Estimated by a model fitted to DFT

## Ta(110) on top of CuScO2(10-10)
ML-r2SCAN+rVV10 results
remark: this method failed a lab check: work of separation
work of separation (WoS): 2.17 J/m^2

## ScSe(100) on top of Zr(0001)
ML-r2SCAN+rVV10 results
work of separation (WoS): 2.16 J/m^2

## TiSi(001) on top of TaNi2(112)
ML-r2SCAN+rVV10 results
work of separation (WoS): 4.15 J/m^2

## Fd-3m YPt2(100) on P-43m Cu3TaSe4(110)
ML-r2SCAN+rVV10 results
remark: this method failed a lab check: work of separation
work of separation (WoS): 1.72 J/m^2

## Fm-3m TiC(100) on I4/m Hf5Te4(100)
ML-r2SCAN+rVV10 results
work of separation (WoS): 0.73 J/m^2

## R-3c Al2O3(01-12) on P2/c ScTaO4(110)
ML-r2SCAN+rVV10 results
work of separation (WoS): 1.54 J/m^2

## AgAlSe2(110) on top of MgMoO4(110)
ML-r2SCAN+rVV10 results
work of separation (WoS): 0.57 J/m^2

## KLuS2(10-11) on top of As2Te3(001)
ML-r2SCAN+rVV10 results
work of separation (WoS): 0.45 J/m^2

## PdSb2(111) on top of Ti2GaC(0001)
ML-r2SCAN+rVV10 results
work of separation (WoS): 3.44 J/m^2

## V2C(110) on top of LaNi2(100)
ML-r2SCAN+rVV10 results
work of separation (WoS): 3.94 J/m^2

## MnAl(201) on top of YSi(010)
ML-r2SCAN+rVV10 results
work of separation (WoS): 2.25 J/m^2

## Ca4P2O(001) on top of TiO2(100) [P4_2/mnm]
ML-r2SCAN+rVV10 results
work of separation (WoS): 0.97 J/m^2

## Hf(10-10) on top of TiPtSn(100)
ML-r2SCAN+rVV10 results
remark: this method failed a lab check: work of separation
work of separation (WoS): 3.39 J/m^2

## P-62m Pd2Ge(11-21) on P63/mmc Mg(10-11)
ML-r2SCAN+rVV10 results
work of separation (WoS): 2.32 J/m^2

## CaAg(001) on top of PbI2(0001)
ML-r2SCAN+rVV10 results
remark: this method failed a lab check: work of separation
work of separation (WoS): 0.72 J/m^2

## Ru2B3(10-10) on top of Nb3Pt(110)
ML-r2SCAN+rVV10 results
work of separation (WoS): 5.24 J/m^2